Predictions of a model fitted to DFT for possibly hypothetical materials (not calculations).

ML-r2SCAN+rVV10 run on amorphous B2O3/MgO/Ta2O5-doped SiO2 (8 mol% B2O3, 8 mol% MgO and 5.7 mol% Ta2O5) (remark: a learned potential made the glass) finished: energy of formation from the elements = -2.9 eV atom⁻¹
ML-r2SCAN+rVV10 run on amorphous Ti62Fe28Zr10 oxide (remark: a learned potential made the glass) finished: energy of formation from the elements = -3.1 eV atom⁻¹